Task: estimate the ML-r2SCAN+rVV10 with HSE06 band edges result for monolayer PbI2 on Pb(111) (remark: this method failed a lab check).
Answer: Schottky barrier height for electrons -0.30 eV

Task: estimate the ML-r2SCAN+rVV10 with HSE06 band edges result for the 1L MoSe2/NiTe2 interface (remark: this method failed a lab check).
Answer: Schottky barrier height for electrons 0.80 eV